Estimates, from a fitted model

For each compound: ML-estimated linear thermal expansivity [ppm/K]; ML-estimated Hill shear modulus [gigapascals]; ML-estimated enthalpy of formation [eV/atom]
Al12 C15 Cr2 Ge3 Y2 is 7.5 98 -0.23
Al2Ge2PbO8 [C2/c] is 3.2 33.7 -2.42
Na4 O13 Pt4 Sc2 is 12.6 57 -1.74
As1 F14 Na1 Zr2 is 17.9 15.3 -3.29
Zr2Ni0.05Co0.95 is 11.5 27.2 -0.31
Br2 Ge2 O1 is 23.5 9.0 -0.89
CsZnFeF5 is 18.0 23.9 -2.72
Mo3 N14 Zr6 is 7.4 82 -1.18
Br1 I4 Mn1 O12 is 23.3 17.6 -0.53
Al2 Ti6 Tm3 is 10.8 43.6 -0.24
La2Mn3Sb4S12 is 14.5 24.1 -1.00
Dy1 O24 Y15 is 8.5 66 -3.94
Pt0.51Ir0.49 is 7.3 143 0.07
F19 In3 K6 Si1 is 27.7 14.1 -3.08
Ba0.65Sr0.35MoO4 is 12.1 29.0 -2.67
BaRu0.2Mn0.8O3 is 12.2 54 -2.47
Ce2InPd0.8Ge1.2 is 13.8 33.4 -0.86
Cd0.29Cu3.71 is 16.2 47.3 0.01
gallium vanadate is 7.5 54 -2.29
Fe2S3 is 18.1 37.9 -0.54
NaCo(SeS4)2 is 21.3 10.7 -0.29
NaSbCl4O12 is 38.9 9.9 -0.39
H6 N1 O4 Sb1 is 25.5 10.7 -0.90
Na0.01Au0.99AlSe2 is 8.0 17.0 -0.62